1. UAu2Ge2(001) surface (I4/mmm, #139): ML-r2SCAN work function Φ 4.43 eV
2. LuSb3Te6 (P2_1/m, #11): ML-r2SCAN+rVV10 hole effective mass m_p* 0.66 m_0
3. ZnGaAl (P3m1, #156): ML-PBEsol formation energy from the elements 0.04 eV per atom
4. ZnSTe (68.75% Te)/ZnCdS (56.25% Zn) heterojunction, coherently strained to (001)-oriented GaAs: ML-HSE06 + SOC (remark: this method failed a lab check) conduction band lineup (Zn0.5625Cd0.4375S measured from ZnS0.3125Te0.6875) -0.61 eV
5. In2ScN3 (Imma, #74): ML-r2SCAN shear modulus G 108 GPa
6. CdV2O6 (P6_3/mmc, #194): ML-r2SCAN+rVV10 formation energy from the elements -2.24 eV per atom
7. crystalline Ga3Al on amorphous Al2O3: ML-r2SCAN (remark: a learned potential made the glass) work per unit area to separate the interface without relaxation 1.18 J/m2
8. non-crystalline Ta-Si-Mg-O (cation ratio Ta:Si:Mg = 41:31:28): ML-r2SCAN (remark: a learned potential made the glass) per-atom formation energy -2.95 eV per atom